ML-HSE predicts that the Li_Zn defect in TlCuZn₁₄S₁₆ (P1̄) (remark: further charges may be stable) has a transition level above valence band (0/-1) of 0.2 eV.

ML-DD-RSH-CAM predicts that the Li_Zn defect in ZnGa₂Se₄ (I4̄) (remark: further charges may be stable) has a transition level above valence band (0/-1) of 0.3 eV.

ML-HSE predicts that the P_Si defect in SiS₂ (I4̄2d) (remark: further charges may be stable) has a transition level above valence band (0/-1) of 2.7 eV.

ML-DD-RSH-CAM predicts that S vacancy in Pb6In10S21 (C2/m) (remark: further charges may be stable) has a transition level above valence band (0/-1) of 1.7 eV.

ML-HSE gives the Pᵢ defect in Al₂Ga₂SbP₃ (P1̄) (remark: further charges may be stable) a transition level above valence band (0/-1) of 0.8 eV.

ML-r2SCAN with HSE06 band edges predicts that the V_Ag defect in Ag₆SiO₄(CrO₄) (I4₁/amd) (remark: further charges may be stable) has a transition level above valence band (0/-1) of 0.2 eV.

ML-HSE predicts that the Li_Ba defect in Ba₄AlNbO₈ (P2₁/c) (remark: further charges may be stable) has a transition level above valence band (0/-1) of 0.8 eV.

ML-r2SCAN with HSE06 band edges gives O on F's site in AgAuF4 (I4/mcm) (remark: further charges may be stable) a transition level above valence band (0/-1) of 2.1 eV.

ML-HSE gives the Fe_Ge defect in spinel Mg₂GeO₄ (remark: further charges may be stable) a transition level above valence band (0/-1) of 2.1 eV.

ML-r2SCAN with HSE06 band edges gives the Zr_Ta defect in YTaO₄ (C2/c) (remark: further charges may be stable) a transition level above valence band (0/-1) of 0.9 eV.

ML-r2SCAN with HSE06 band edges gives the F_O defect in Ba₃Zr₂O₇ (I4/mmm) (remark: further charges may be stable) a transition level above valence band (0/-1) of 4.8 eV.

ML-r2SCAN with HSE06 band edges gives the Si_Sb defect in Ho₄GaSbS₉ (Aea2) (remark: further charges may be stable; 4f levels left out) a transition level above valence band (0/-1) of 1.6 eV.

ML-r2SCAN with HSE06 band edges predicts that Ag vacancy in Ag2SeO4 (P42/mcm) (remark: further charges may be stable) has a transition level above valence band (0/-1) of 0.8 eV.

ML-r2SCAN with HSE06 band edges gives the Li_Ca defect in SrCaSi (Pnma) (remark: further charges may be stable) a transition level above valence band (0/-1) of 0.0 eV.

ML-r2SCAN with HSE06 band edges predicts that the Mn_Al defect in FeAl₂S₄ (I4̄) (remark: further charges may be stable) has a transition level above valence band (0/-1) of 1.4 eV.

ML-HSE predicts that the Cr_Hf defect in HfS₂ (R3̄m) (remark: further charges may be stable) has a transition level above valence band (0/-1) of 0.4 eV.